Estimates, from a fitted model

Columns: ML-estimated Debye temperature [K]; ML-estimated enthalpy of formation from the elements [eV/atom]; ML-estimated thermal conductivity κ [W/mK]; ML-estimated hardness [GPa]; ML-estimated atomic volume [Å³]
Fe0.37Ni0.63 443, -0.08, 120, 1.68, 11.38
LiC4.2N1.8 (P6/mmm) 452, 0.01, 24, 6.0, 11.01
Na2OSb2Sn2 178, -0.67, 1.4, 1.77, 25.8
Cr0.13Fe0.87As2 460, -0.26, 5.2, 8.3, 15.40
Ge4Yb9 195, -0.68, 1.3, 2.20, 27.1
CuGeY 351, -0.70, 11, 3.54, 18.96
Ba0.4Eu0.6AgGe3 236, -0.40, 10, 3.94, 21.8
KCu3Fe4O12 554, -1.32, 6.1, 9.7, 10.04
Nb0.9Hf0.1 243, -0.04, 24, 1.63, 18.48
Ca4Cu2Ga3Hf 260, -0.38, 21, 3.59, 23.3
Cu2NbTi 319, -0.07, 27, 4.05, 14.60
Nb5AgSb3 (P63/mcm) 287, -0.32, 7.3, 5.5, 19.30
Dy2O25Pr2Re2Ta6 396, -3.09, 1.7, 8.6, 12.68
Fe0.05Ni0.95 465, -0.03, 110, 1.37, 10.97
Ba2ErMnO6 432, -2.99, 2.9, 9.2, 14.28
Ge7Y10 321, -0.95, 1.8, 4.48, 24.6
HfNbV 208, -0.06, 15, 3.60, 18.29
Gd2O7Re2 (Fd-3m) 433, -2.67, 3.7, 11.3, 12.50
GePd2Yb 193, -0.86, 12, 3.15, 16.78
Al0.02Ga0.98PH12C3 263, -0.10, 1.8, 1.25, 10.48
VSnPt2 186, -0.47, 7.5, 3.70, 16.24
Dy3MnO 247, -1.26, 2.0, 4.19, 21.1
Ir2Si2Ta (Cc) 265, -0.68, 13, 11.2, 14.40
Ba2Mn(CuO2)4 324, -1.66, 2.2, 5.9, 13.26
CaCo2Sb2 256, -0.45, 15, 4.03, 19.48
Co3GeN 365, -0.16, 8, 8.2, 10.55
Sb2SiZn (I-42d) 280, -0.06, 12, 5.5, 27.0
DySc2Sn 275, -0.58, 9, 2.46, 25.1
Zr2.54Ni2Sn0.46 314, -0.59, 12, 8.7, 17.50
ErIr4Sb12 248, -0.44, 3.0, 5.2, 23.8
CeGeN 335, -1.27, 4.8, 7.0, 18.15
F2 157, -0.22, 2.3, 0.52, 15.15